Machine-learning estimates, not calculations

At the surrogate HSE06 level, the nearest-neighbour pair of the P_N substitutional defect and Ti substituting for Ga in wurtzite GaN (remark: shallow levels aren't counted) shows a thermodynamic +1/0 level above the valence band of 2.75 eV.
At the ML-estimated HSE06 level, a single Ni atom replacing Hf and Mo at a site normally held by Hf on neighbouring sites in monoclinic HfO2 (remark: shallow levels aren't counted) shows an energy of the +1/0 transition above the valence band top of 1.2 eV.
According to surrogate HSE06, the W_Al substitutional defect as a nearest neighbour of interstitial Cl in wurtzite AlN has a binding energy (attraction positive) for W_Al(0) + Cl_i(-1) → W_Al–Cl_i(-1) of 1.22 eV.
According to ML-estimated HSE06, the Ti-on-Zn substitution with C at a site normally held by Zn as its nearest neighbour in wurtzite ZnO has a binding energy (Fermi level at mid-gap) of -1.03 eV.